Machine-learning estimates, not calculations

Within surrogate r²SCAN+rVV10, fcc Cu(111) on an orthorhombic Ba₅Sb₄(201) substrate (remark: this method failed a lab check: work of separation) is found to have a work of separation of 1.5 J/m².

Fd-3m ZrMo2(111) on Pa-3 PdSb2(111) was studied in surrogate r²SCAN+rVV10, where its work of separation equals 4.2 J/m².

Within surrogate r²SCAN+rVV10, orthorhombic W₂C(111) on a fcc Ni(100) substrate is found to have a work of separation of 4.6 J/m².

Within surrogate r²SCAN+rVV10, P-3m1 CaZn2P2(0001) on P63mc PbI2(0001) is found to have a work of separation of 0.2 J/m².

Within surrogate r²SCAN+rVV10, Fm-3m Pt(111) on Fm-3m Al(110) is found to have a work of separation of 4.6 J/m².

P63/mmc Cd(10-10) on P63/mmc K3Sb(10-10) was studied in surrogate r²SCAN+rVV10 (remark: this method failed a lab check: work of separation), where its work of separation equals 0.5 J/m².

Within surrogate r²SCAN+rVV10, C15 YNi₂(111) on a cubic BaZrO₃(100) substrate (remark: this method failed a lab check: work of separation) is found to have a work of separation of 2.4 J/m².

cubic Ir₃Ge₇(100) on an orthorhombic ScGe₂(010) substrate was studied in surrogate r²SCAN+rVV10, where its work of separation equals 2.6 J/m².

Within surrogate r²SCAN+rVV10, hexagonal LaZn₅(112̄1) on a cubic RbI(110) substrate (remark: this method failed a lab check: work of separation) is found to have a work of separation of 0.4 J/m².

Within surrogate r²SCAN+rVV10, orthorhombic SrSn(010) on an orthorhombic YSi(001) substrate is found to have a work of separation of 1.2 J/m².

Within surrogate r²SCAN+rVV10, P42/mnm IrO2(101) on Fm-3m YSb(100) is found to have a work of separation of 2.5 J/m².

Within surrogate r²SCAN+rVV10, MAX-phase Ti₂GaN(0001) on an orthorhombic ZrTe₅(010) substrate is found to have a work of separation of 2.2 J/m².

Within surrogate r²SCAN+rVV10, P-3m1 La2O3(0001) on Immm CsS(010) is found to have a work of separation of 0.5 J/m².

Within surrogate r²SCAN+rVV10, bcc Cr(110) on a cubic CdSe(100) substrate (remark: this method failed a lab check: work of separation) is found to have a work of separation of 1.9 J/m².

Within surrogate r²SCAN+rVV10, hexagonal C(0001) on a tetragonal LaCuOSe(101) substrate (remark: this method failed a lab check: work of separation) is found to have a work of separation of 0.4 J/m².

Within surrogate r²SCAN+rVV10, hexagonal Sr(0001) on a cubic Cs₂SnCl₆(111) substrate (remark: this method failed a lab check: work of separation) is found to have a work of separation of 2.2 J/m².

Within surrogate r²SCAN+rVV10, RuAl(110) deposited on WO₃(001) (monoclinic tungsten trioxide type) (remark: this method failed a lab check: a work of adhesion's change between two substrates) is found to have a work of separation of 1.1 J/m².

Fm-3m Cu(100) on F-43m LiZnN(110) was studied in surrogate r²SCAN+rVV10 (remark: this method failed a lab check: work of separation), where its work of separation equals 2 J/m².

Within surrogate r²SCAN+rVV10, hexagonal LaGa₂(101̄2) on a L10 MnPt(110) substrate is found to have a work of separation of 2.8 J/m².

Ce(111) deposited on MoC(101̄0) (tungsten carbide type) was studied in surrogate r²SCAN+rVV10 (remark: this method has passed no lab check, and failed one on pairs that react), where its work of separation equals 4.4 J/m².

Within surrogate r²SCAN+rVV10, tetragonal MgSiAs₂(001) on an orthorhombic As₂O₅(100) substrate is found to have a work of separation of 2.6 J/m².

monoclinic CoGe(001) on a c-BN(110) substrate was studied in surrogate r²SCAN+rVV10 (remark: this method failed a lab check: work of separation), where its work of separation equals 1.7 J/m².

Within surrogate r²SCAN+rVV10, tetragonal CoPt(100) on an orthorhombic Pd₃S(110) substrate is found to have a work of separation of 3.8 J/m².

Within surrogate r²SCAN+rVV10, Fm-3m ZrB12(111) on R-3c Ga2O3(0001) (remark: this method failed a lab check: work of separation) is found to have a work of separation of 1.9 J/m².